## amorphous Si57B23Al14Y6 oxide
ML-r2SCAN+rVV10 results
remark: a learned potential made the glass
density ρ: 2.4 g/cc

## amorphous Ga93Al7 oxynitride with 41% N
ML-r2SCAN+rVV10 results
remark: a learned potential made the glass
density ρ: 5.1 g/cc